These calculated values have been blurred a little, so none is exact

approximate HSE06 run on polar orthorhombic HfO2, substitutional Ta on the Hf sublattice beside N replacing an O atom (remark: the host may rearrange around N_O–Ta_Hf(+6); N_O–Ta_Hf(+6) may not be converged) finished: distance of the +6/+4 level below the conduction band = 4.75 eV
approximate HSE06 run on 4H-SiC, P_C-P_Si pair finished: thermodynamic +2/0 level above the valence band = 2.27 eV